- LaPt2Ti [#194]: ML-PBEsol predicted band gap 0.00 eV
- BaGeNi8B2 [P6/mmm]: ML-r2SCAN predicted band gap 0.00 eV
- Ba2YRh9 [#166]: ML-r2SCAN predicted band gap 0.00 eV
- Zr3RhO [Cmcm]: ML-r2SCAN predicted band gap 0.00 eV
- Hf7Nb5Ga56Sb7W2 [Pm-3m]: ML-r2SCAN predicted band gap 0.00 eV
- YPSe2S2 [#2]: ML-r2SCAN+rVV10 predicted band gap 1.80 eV
- Hf6Sn11Pd15 [#81]: ML-r2SCAN+rVV10 predicted band gap 0.00 eV
- La3Ce2TiN6 [#12]: ML-r2SCAN predicted band gap 0.00 eV